GaZrBr5 (C2/c), (110) surface by ML-r2SCAN meta-GGA -> ionization potential 6.66 eV
(11-2)-oriented CeTeSe₅ surface (#15) by ML-r2SCAN meta-GGA -> ionization potential 5.37 eV
calcium magnesium oxide CaMg₃O₄ (#221), (221)-oriented surface by ML-r2SCAN meta-GGA -> ionization potential 4.37 eV
(100)-oriented SrTiSi₂O₇ surface (#100) by ML-r2SCAN meta-GGA -> ionization potential 6.64 eV
neodymium tantalum niobium oxide Nd₃TaNb₂O₁₂ (#2), (111)-oriented surface by ML-r2SCAN meta-GGA (remark: 4f levels left out) -> ionization potential 6.75 eV
zinc gold oxide ZnAu₂O₂ (#139), (111)-oriented surface by ML-r²SCAN+rVV10 -> ionization potential 5.62 eV
CaBr2 (P-3m1), (11-20) surface by ML-r²SCAN+rVV10 -> ionization potential 7.10 eV
sodium scandium plutonium sulfide Na₃Sc₃PuS₈ (#166), (10-17)-oriented surface by ML-r2SCAN meta-GGA -> ionization potential 5.35 eV
(01-13)-oriented RbSc(SO₄)₂ surface (#164) by ML-r²SCAN+rVV10 -> ionization potential 7.35 eV
(100)-oriented intermetallic FeGa₂Al surface (#102) by ML-r2SCAN meta-GGA -> ionization potential 4.41 eV
cesium indium tungsten oxide CsInW₂O₈ (#164), (0001)-oriented surface by ML-r2SCAN meta-GGA -> ionization potential 6.64 eV
indium aluminum sulfide InAlS₃ (#169), (11-20)-oriented surface by ML-r²SCAN+rVV10 -> ionization potential 6.43 eV
GdLuCu2O2Te2 (P4mm), (001) surface by ML-r2SCAN meta-GGA -> ionization potential 4.87 eV
magnesium hafnium oxide Mg₂HfO₄ (#8), (023)-oriented surface by ML-r2SCAN meta-GGA -> ionization potential 6.07 eV
Ba5As2Te2 (Cmcm), (130) surface by ML-r²SCAN+rVV10 -> ionization potential 3.19 eV
zinc beryllium selenide ZnBe₂Se₃ (#36), (110)-oriented surface by ML-r²SCAN+rVV10 -> ionization potential 6.29 eV